Surrogate-model predictions

Within surrogate r2SCAN+rVV10, Ni2B(101) covered by Cu(001) (remark: this method has passed no lab check, and failed one on pairs that react) is found to have an ideal work of separation (W_sep) of 3.87 J m-2.
Al(111) (Fm-3m)/MoSi2(101) (I4/mmm) was studied in surrogate r2SCAN+rVV10, where its separation work equals 2.37 J m-2.